Within ML-r²SCAN+rVV10, TaBr₄ (tantalum(IV) bromide) (#12) is found to have a r2SCAN-BTE orientationally averaged lattice thermal conductivity at 300 K in the isotopically pure limit of 2.04 W m⁻¹ K⁻¹.

Within ML-r²SCAN+rVV10, non-crystalline SiNH (atomic ratio Si:N:H = 19:47:34, density 2.274 g/cm³) (remark: a learned potential made the glass) is found to have a ΔE_form of -0.79 eV/atom.

a two-layer TiCl₂ slab was studied in ML-r²SCAN+rVV10 (remark: this method failed a lab check), where its separation energy per unit area equals 0.198 J m⁻².

a (102)-oriented K₃Ga₂Sb₂As surface (#24) was studied in ML-r²SCAN+rVV10, where its γ_surf equals 0.45 J m⁻².